ML-r2SCAN gives melt-quenched amorphous Al-Mg-Si-O (cation ratio Al:Mg:Si = 64:29:7) (remark: a learned potential made the glass) an energy of formation of -3.0 eV atom⁻¹.

ML-r2SCAN predicts that melt-quenched amorphous Si-doped La2O3 (17 cation % Si) (remark: a learned potential made the glass) has an energy of formation of -3.5 eV atom⁻¹.

ML-r2SCAN gives melt-quenched amorphous Ge-Y-O (cation ratio Ge:Y = 72:28) (remark: a learned potential made the glass) an energy of formation of -2.5 eV atom⁻¹.

ML-r2SCAN+D3 gives melt-quenched amorphous gallium-germanium-arsenic-selenium (10 at.% Ga, 27 at.% Ge, 18 at.% As and 45 at.% Se) (remark: a learned potential made the glass) an energy of formation of -0.2 eV atom⁻¹.

ML-r2SCAN+D3 gives melt-quenched amorphous arsenic-antimony-tellurium-selenium (18 at.% As, 5 at.% Sb, 43 at.% Te and 34 at.% Se) (remark: a learned potential made the glass) an energy of formation of 0.0 eV atom⁻¹.

ML-r2SCAN+D3 gives melt-quenched amorphous gallium-silicon-tellurium (34 at.% Ga, 23 at.% Si and 43 at.% Te) (remark: a learned potential made the glass) an energy of formation of -0.2 eV atom⁻¹.

ML-r2SCAN predicts that melt-quenched amorphous Sr-Si-La-O (cation ratio Sr:Si:La = 61:30:9) (remark: a learned potential made the glass) has an energy of formation of -3.2 eV atom⁻¹.

ML-r2SCAN+D3 predicts that melt-quenched amorphous germanium-tellurium-selenium (50 at.% Ge, 41 at.% Te and 9 at.% Se) (remark: a learned potential made the glass) has an energy of formation of 0.0 eV atom⁻¹.

ML-r2SCAN gives amorphous Si93Sc7 oxide (remark: a learned potential made the glass) an energy of formation of -3.0 eV atom⁻¹.

ML-r2SCAN predicts that amorphous As67Y21Ti12 oxide (remark: a learned potential made the glass) has an energy of formation of -2.4 eV atom⁻¹.

ML-r2SCAN predicts that amorphous Si50La46Ti4 oxynitride with 40% N (remark: a learned potential made the glass) has an energy of formation of -2.5 eV atom⁻¹.

ML-r2SCAN+D3 gives melt-quenched amorphous silicon-arsenic-selenium (26 at.% Si, 8 at.% As and 66 at.% Se) (remark: a learned potential made the glass) an energy of formation of -0.3 eV atom⁻¹.

ML-r2SCAN predicts that melt-quenched amorphous Si-Al-Sr-O (cation ratio Si:Al:Sr = 74:18:8) (remark: a learned potential made the glass) has an energy of formation of -3.0 eV atom⁻¹.

ML-r2SCAN+D3 gives melt-quenched amorphous gallium-silicon-selenium-sulfur (13 at.% Ga, 25 at.% Si, 39 at.% Se and 23 at.% S) (remark: a learned potential made the glass) an energy of formation of -0.5 eV atom⁻¹.

ML-r2SCAN predicts that amorphous S97Al3 oxynitride with 31% N (remark: a learned potential made the glass) has an energy of formation of -1.5 eV atom⁻¹.

ML-r2SCAN+D3 gives melt-quenched amorphous germanium-arsenic-selenium (6 at.% Ge, 27 at.% As and 67 at.% Se) (remark: a learned potential made the glass) an energy of formation of 0.0 eV atom⁻¹.

ML-r2SCAN+D3 gives melt-quenched amorphous germanium-arsenic (82 at.% Ge and 18 at.% As) (remark: a learned potential made the glass) an energy of formation of -0.1 eV atom⁻¹.

ML-r2SCAN predicts that melt-quenched amorphous Si32.1Y6.1O38.3N23.5 (remark: a learned potential made the glass) has an energy of formation of -2.3 eV atom⁻¹.

ML-r2SCAN gives amorphous Sr50Al30Si20 oxide (remark: a learned potential made the glass) an energy of formation of -3.2 eV atom⁻¹.

ML-r2SCAN+D3 predicts that melt-quenched amorphous gallium-germanium-silicon-sulfur (16 at.% Ga, 20 at.% Ge, 27 at.% Si and 37 at.% S) (remark: a learned potential made the glass) has an energy of formation of -0.3 eV atom⁻¹.

ML-r2SCAN gives melt-quenched amorphous Si18.5Al15.7Y5.1O45.5N15.2 (remark: a learned potential made the glass) an energy of formation of -2.6 eV atom⁻¹.

ML-r2SCAN+D3 gives melt-quenched amorphous gallium-germanium-selenium (4 at.% Ga, 9 at.% Ge and 87 at.% Se) (remark: a learned potential made the glass) an energy of formation of 0.0 eV atom⁻¹.

ML-r2SCAN+D3 gives amorphous Ge26Sb36Te38 (remark: a learned potential made the glass) an energy of formation of 0.0 eV atom⁻¹.

ML-r2SCAN gives amorphous Cu59Ta41 oxide (remark: a learned potential made the glass) an energy of formation of -2.3 eV atom⁻¹.